Crystal, Theory, Remark, Work per unit area to separate the interface into two free surfaces [J/m^2]
cubic SrTiO₃ (100) on an Y₂Te₂Se (0001) (R-3m) substrate, ML-r2SCAN+rVV10, this method failed a lab check, 0.38